ML estimates for materials that may not exist (not calculations):

Calculations on cubic HgThTe2 in Fm-3m with ML-DFT-HSE06 yield an estimated energy gap of 0.41 eV.

Calculations on monoclinic NaClO2 in C2/c with an ML model of an optimally tuned hybrid with spin-orbit coupling yield an estimated energy gap of 6.86 eV.

Calculations on monoclinic AgAsO3 in C2/c with ML-G0W0 with spin-orbit coupling yield an estimated energy gap of 2.93 eV.

With ML-DFT-HSE06, we obtain for hexagonal BeNiO3 in P63/mmc an estimated energy gap of 2.42 eV.

Calculations on orthorhombic MgMn2Se3 in Immm with ML-DFT-HSE06 yield an estimated energy gap of 2.36 eV.

Calculations on triclinic KRa2Si3O8(OH) in P-1 with ML-DFT-HSE06 yield an estimated energy gap of 5.88 eV.

Calculations on rhombohedral RaEu2(AsO4)2 in R-3m with ML-DFT-HSE06 yield an estimated energy gap of 2.29 eV.

With ML-DFT-HSE06, we obtain for orthorhombic NaAuBi2 in Pna21 an estimated energy gap of 0.00 eV.

Calculations on triclinic C24H42Br2N2Se2Si2 in P-1 with ML-DFT-HSE06 yield an estimated energy gap of 3.55 eV.

Calculations on orthorhombic Gd2MgGaSn4 in Pna21 with ML-DFT-HSE06 yield an estimated energy gap of 0.00 eV.

With ML-DFT-HSE06, we obtain for cubic VAlTiGa in F-43m an estimated energy gap of 0.00 eV.

Calculations on monoclinic Sr2RhSnO6 in P21/c with ML-DFT-HSE06 yield an estimated energy gap of 1.39 eV.

Calculations on cubic Rb3NbSe4 in I-43m with ML-DFT-HSE06 yield an estimated energy gap of 2.68 eV.

Calculations on tetragonal FrBa2SiO4F in I4/mcm with ML-DD-RSH-CAM with spin-orbit coupling yield an estimated energy gap of 7.64 eV.

With ML-G0W0 with spin-orbit coupling, we obtain for orthorhombic La6Te3Se4S2 in Immm an estimated energy gap of 2.10 eV.

With ML-DFT-HSE06, we obtain for triclinic Tl2ZrCl5F in P-1 an estimated energy gap of 4.26 eV.

Calculations on Cs2KVBr6 in Fm-3m with ML-DFT-HSE06 yield an estimated energy gap of 2.78 eV.

Calculations on monoclinic La3H4Cr4Se in P21/c with ML-DFT-HSE06 yield an estimated energy gap of 0.00 eV.

With ML-DFT-HSE06, we obtain for monoclinic Ca2Mg3Pd2 in C2/m an estimated energy gap of 0.00 eV.

Calculations on Pb3CaTe4 in Pm-3m with ML-DFT-HSE06 yield an estimated energy gap of 1.17 eV.

Calculations on La4PtSi3 in Pmm2 with ML-DFT-HSE06 yield an estimated energy gap of 0.00 eV.

Calculations on orthorhombic C6O6ClN in Pca21 with ML-DFT-HSE06 yield an estimated energy gap of 3.20 eV.

With ML-HSE06+D3, we obtain for trigonal Zr8IrMn2Te in P3m1 an estimated energy gap of 0.00 eV.

With ML-DFT-HSE06, we obtain for hexagonal CdTi4N3 in P63/mmc an estimated energy gap of 0.00 eV.